GaP (110) covered by VN by ML-r2SCAN with HSE06 band edges (remark: this method failed a lab check) -> electron barrier 1.28 eV
Co2InGe3 in C222 by ML-r²SCAN -> shear modulus 64 GPa
amorphous P2O5-ZrO2-SiO2 (molar ratio 29:37.4:33.5) by ML-r2SCAN+rVV10 (remark: a learned potential made the glass) -> formation energy -2.91 eV/atom
(001) Ba2Th5S7 surface in I4/mmm by ML-r2SCAN+rVV10 -> work function 1.90 eV
(121) Sr2PdAl2 surface in Immm by ML-RPBE -> adsorption energy of C by RPBE 2.67 eV
V (110) in contact with Zr-terminated SrZrO3 (010) (orthorhombic perovskite type) by ML-r2SCAN+rVV10 (remark: this method failed a lab check) -> work of separation 2.11 J/m²
PtCu6Au in P4/mmm, (103) surface by an ML model of the study of adsorption in HSE06+D4 (starting from r2SCAN's structures) -> adsorption energy of H by HSE06+D4 -0.58 eV
NbP (001) (I4_1md) on a ScAuSn (110) (F-43m) substrate by ML-r2SCAN+rVV10 with HSE06 band edges (remark: this method failed a lab check) -> electron barrier 0.32 eV